Crystal, Symmetry, Functional, Result
Cu4WO5, "C2, #5", ML-DFT-r2SCAN, hole effective mass 4 m_0
Na3Ga3Te4Se2, "Cc, #9", ML-r2SCAN+rVV10, hole effective mass 0.8 m_0
Ba2VP3Pd2O16, "P-3m1, #164", ML-DFT-r2SCAN, hole effective mass 4 m_0
C8H16Cl2I2OPtS, "P-1, #2", ML-r2SCAN+rVV10, hole effective mass 9 m_0
Sr2Pb2YCu3O8, "P-1, #2", ML-DFT-r2SCAN, hole effective mass 0.8 m_0
Al27AsP26, "F-43m, #216", ML-DFT-r2SCAN, hole effective mass 0.7 m_0
Zr2TiSnO8, "P2, #3", "ML-r2SCAN+rVV10, averaged at 300 K", ⟨mh*⟩ 3 m_0
BaAl2Ge5O11, "P-31m, #162", ML-DFT-r2SCAN, hole effective mass 1.7 m_0
SrLa2Ta2N6, "I4/mmm, #139", ML-DFT-r2SCAN, hole effective mass 0.8 m_0
InSb7TeSe7Br8, "P-1, #2", ML-r2SCAN+rVV10, hole effective mass 1.8 m_0
Mn4B2S6O25, "P-3, #147", ML-r2SCAN+U, hole effective mass 20 m_0
Ga2TeS2, Aem2, "ML-HSE06 with spin-orbit coupling where it matters, averaged at 300 K, over all directions", avg. mh* at the HSE06 level 1.0 m_0
K2PoOF4, "Cmcm, #63", ML-DFT-r2SCAN, hole effective mass 12 m_0
PrNiSb, "F-43m, #216", ML-r2SCAN+rVV10, hole effective mass 0.4 m_0
K13As4N10Cl3, "Fm-3m, #225", ML-DFT-r2SCAN, hole effective mass 10 m_0
BaNi2P2O8, R-3, ML-r2SCAN+U, hole effective mass 7 m_0
Pb26NiS27, "R3m, #160", ML-DFT-r2SCAN, hole effective mass 0.5 m_0
K4Ra3H26Pd2Pt3, "P21/m, #11", ML-DFT-r2SCAN, hole effective mass 2.1 m_0
Cs3ZnBr5, "Pnma, #62", ML-r2SCAN+rVV10, hole effective mass 6 m_0
LiTl3O2, C2/m, ML-r2SCAN+rVV10, hole effective mass 1.1 m_0
C9H16B9ClO, "P-1, #2", ML-r2SCAN+rVV10, hole effective mass 15 m_0
Be3V4O13, C2/c, ML-DFT-r2SCAN, hole effective mass 8 m_0
BaTe2O, "P-421m, #113", ML-r2SCAN+rVV10, hole effective mass 0.9 m_0
KNCl, C2/m, ML-r2SCAN+rVV10, hole effective mass 7 m_0